We used a machine-learned model to estimate what the named method would give for every value below; these are not calculations or measurements. Some random noise has been added.

Q: What is the surrogate HSE06 pairwise binding energy for the C interstitial as a nearest neighbour of the N interstitial in SiGe, ordered as zinc blende (the real alloy is random) (remark: all defects neutral)? A: 2.5 eV.
The vacancy-dopant cluster binding energy (amount by which the neutral cluster lies below all its isolated neutral parts) obtained with surrogate HSE06 for a monovacancy with four Bi substituted in its first shell in germanium is about 6.1 eV.
Turning to Cu at an interstitial site added to a monovacancy with four As substituted in its first shell in germanium, the surrogate HSE06 interstitial binding energy (relative to the existing neutral cluster and a distant neutral interstitial, positive if bound) amounts to 2.8 eV.
For the vacancy-dopant cluster P2Zn2V in Si (Fd-3m) (remark: all defects neutral), surrogate HSE06 gives the overall binding energy as about 7.2 eV.
What does surrogate HSE06 give for the pairwise binding energy of the Fe_Si substitutional defect and Na substituting for Ge side by side in SiGe (remark: all defects neutral)? 1.59 eV.
The surrogate HSE06 data give the defect-pair binding energy for SiGe, ordered as zinc blende (the real alloy is random) containing substitutional P on the Ge site and Ag substituting for Si as nearest neighbours (remark: all defects neutral) as about 1.6 eV.
